# A fitted model's guesses for materials that may not exist

With ML-r²SCAN with HSE06 band edges, we obtain for C_Sb in LaSbO₄ [P2₁/c] (remark: further charges may be stable) a (-/0) thermodynamic transition level above the valence band edge of 1.76 eV.

Calculations on C on P's site in Zn2Sn2As3P [C2] with ML-r²SCAN with HSE06 band edges (remark: further charges may be stable) yield a (-/0) thermodynamic transition level above the valence band edge of 0.00 eV.

Calculations on Cr_Cu in Sr₂CuO₂Br [R3̄m] with ML-HSE06 hybrid DFT (remark: further charges may be stable) yield a (-/0) thermodynamic transition level above the valence band edge of 3.54 eV.

Calculations on V_Mg in MgS₂O₅ [Pbcn] with ML-r²SCAN with HSE06 band edges (remark: further charges may be stable) yield a (-/0) thermodynamic transition level above the valence band edge of 1.03 eV.

Calculations on Mg on Al's site in K3Al2As3 [P21/m] with ML-HSE06 hybrid DFT (remark: further charges may be stable) yield a (-/0) thermodynamic transition level above the valence band edge of 0.27 eV.

With ML-HSE06 hybrid DFT, we obtain for H_N in Hf₇H₂₆C₂₁N₂Cl₄O₈ [P1̄] (remark: further charges may be stable) a (-/0) thermodynamic transition level above the valence band edge of 3.12 eV.

With ML-HSE06 hybrid DFT, we obtain for V_Ag in Ag₂ZnGeTe₄ [I4̄] (remark: further charges may be stable) a (-/0) thermodynamic transition level above the valence band edge of 0.04 eV.

Calculations on N_O in Y₂O₂(O₂) [C2/m] with ML-r²SCAN with HSE06 band edges (remark: further charges may be stable) yield a (-/0) thermodynamic transition level above the valence band edge of 2.76 eV.

Calculations on N_Al in InAl₃N₄ [P4̄3m] with ML-HSE06 hybrid DFT (remark: further charges may be stable) yield a (-/0) thermodynamic transition level above the valence band edge of 2.56 eV.

With ML-HSE06 hybrid DFT, we obtain for V_As in Be₃Te₃As₄ [I2₁3] (remark: further charges may be stable) a (-/0) thermodynamic transition level above the valence band edge of 0.67 eV.

Calculations on N_O in Zn₂SnO₄ [P4₁22] with ML-HSE06 hybrid DFT (remark: further charges may be stable) yield a (-/0) thermodynamic transition level above the valence band edge of 1.81 eV.

Calculations on Cr on Hf's site in CsHfF5 [Cmce] with ML-r²SCAN with HSE06 band edges (remark: further charges may be stable) yield a (-/0) thermodynamic transition level above the valence band edge of 4.06 eV.

With ML-HSE06 hybrid DFT, we obtain for Li_Mg in MgHg₂Se₃ [Imm2] (remark: further charges may be stable) a (-/0) thermodynamic transition level above the valence band edge of 0.02 eV.

With ML-r²SCAN with HSE06 band edges, we obtain for N on O's site in Th3ZrO8 [P-1] (remark: further charges may be stable) a (-/0) thermodynamic transition level above the valence band edge of 1.84 eV.

With ML-r²SCAN with HSE06 band edges, we obtain for interstitial Nd in AlNdO3 [R-3] (remark: further charges may be stable; 4f levels left out) a (-/0) thermodynamic transition level above the valence band edge of 5.45 eV.

Calculations on V_Al in Bi₄Al₂O₉ [P2₁/c] with ML-r²SCAN with HSE06 band edges (remark: further charges may be stable) yield a (-/0) thermodynamic transition level above the valence band edge of 1.11 eV.